Formula; Space group; Case; Theory; Remark; Result
NiAl(110) on BaWO4(001) (scheelite structure); -; -; ML-r2SCAN+rVV10 with HSE06 band edges; -; n-type Schottky barrier 1.81 eV
Sc₅Se₈; P-3m1; -; ML-HSE06; -; predicted band gap 0.00 eV
Mg₃SiO(120) surface; Pnma; -; ML-r2SCAN; -; γ_surf 0.98 J m⁻²
KGaN₄; Fm-3m; magnesium-for-gallium substitution; ML-r2SCAN with HSE06 band edges; further charges may be stable; (+1/0) donor level above the valence band 0.62 eV
Mg₁₄MnAlZnPt₄; Fm-3m; -; ML-r2SCAN; -; predicted band gap 0.00 eV
Ti₁₀Al₇CN₅(1-21) surface; P-1; -; ML-r2SCAN; -; hydrogen adsorption energy calculated with the r²SCAN functional -0.90 eV
SnO2; P21/c; (001) surface; ML-r2SCAN; -; ionization potential (IP) 7.37 eV
a-Ti₀.₃In₀.₁₄Se₀.₃₂S₀.₂₄; -; -; ML-r2SCAN with HSE06's shift; "a learned potential made the glass; this method failed a lab check"; predicted optical gap E_opt from Tauc extrapolation 1.77 eV
VCdGe₂SbO₁₀; C2/c; -; ML-r2SCAN+rVV10; -; hole effective mass m_p* 3.6 m_0
Sc₁₆C₄SeS₃(11-20) surface; R3c; -; ML-r2SCAN; -; E_vac − E_F 3.02 eV
AsH₁₁C₁₉N₂; P2; -; ML-r2SCAN+rVV10; -; bulk modulus K 14.3 GPa
monolayer PdSe2 on Zn(10-10); -; -; ML-r2SCAN+rVV10; -; unrelaxed W_sep 0.54 J m⁻²
Si₃N₄; Fd-3m; carbon-for-nitrogen substitution; ML-HSE06; further charges may be stable; acceptor ionization energy (0/−1) 1.73 eV
Ca6Sb2AsP; P21/c; C on Sb's site; ML-r2SCAN+rVV10 with HSE06 band edges; further charges may be stable; acceptor ionization energy (0/−1) 0.94 eV
a-LaLuOxNy (La:Lu = 66:34, O:N = 50:50); -; -; ML-r2SCAN+rVV10; a learned potential made the glass; formation energy relative to the pure elements -2.48 eV/atom
Ta4VRu3; Pmmm; (112) surface; ML-RPBE; -; ΔE_H (RPBE) -0.81 eV